Estimates from a network trained on simulations for real and hypothetical materials (not first-principles results):

[ML-r²SCAN+rVV10] SrSbTeF4 in Cc: vl = 3.3 km s⁻¹
[ML-r²SCAN+U] Sr6V12NiSb3O34 in Im-3m: transverse sound velocity = 3.9 km s⁻¹
[ML-DFT-r2SCAN] CaPtPdSn in Cm: mass per unit volume = 9 g/cm³
[ML-DFT-r2SCAN] Ag14Ge3Pt14 in Pnma: absorption cross section per particle volume (C_abs/V) for a small sphere immersed in water, 400 to 700 nm = 19 μm²/μm³